1. Pd2NiY [Cmcm], (100) face: ML-r2SCAN work function 4.02 eV